This document contains no calculations or measurements, only machine-learned estimates of what each named method would give. Some random noise has been added.

The predicted defect-pair binding energy for one Cu atom in an interstitial position adjacent to an interstitial Ni atom in bixbyite In2O3 (remark: all defects neutral), using ML-estimated HSE06, is about 0.2 eV.
Entry for a defect pair in zircon, ZrSiO4 with Be on the Zr sublattice next to an empty Si lattice site: ML-estimated HSE06 pairing energy (isolated neutral defects minus neutral pair, positive if bound) = 3.5 eV.
In this work, the pairwise binding energy for the O vacancy and Pt substituting for Ge on neighbouring sites in GeO2 (P42/mnm) (remark: all defects neutral) at the ML-estimated HSE06 level is 1.8 eV.
Going by ML-estimated HSE06, the pair dissociation energy (energy needed to split the neutral pair into isolated neutral defects) for Mo on the Al sublattice next to an empty Al lattice site in AlN should be about 2.74 eV.
ML-estimated HSE06 neutral-state binding energy for a single Sb atom replacing Mo and an adsorbed Cr atom in adjacent positions in the monolayer MoS2 lattice: 3.4 eV.
The value we adopt for the ML-estimated HSE06 binding energy (drop in energy from two distant neutral defects to one neutral pair) of a vacancy on the Ga sublattice next to a single Mg atom replacing Ga in zinc-blende GaSb is 0.36 eV.
Result for the 1NN complex of Zn at an interstitial site with Br substituting for O in SrTiO3, ML-estimated HSE06 level, neutral complex binding energy: -0.2 eV.
Entry for Si2N2O containing the Cu_i defect and a single Cu interstitial as nearest neighbours: ML-estimated HSE06 neutral-pair binding energy (positive when the pair is more stable than its separate neutral parts) = about 1.0 eV.
For reference, the ML-estimated HSE06 binding energy (drop in energy from two distant neutral defects to one neutral pair) for interstitial Ti paired with a single C atom replacing O at nearest-neighbour distance in rhombohedral LaAlO3 is 5.15 eV.
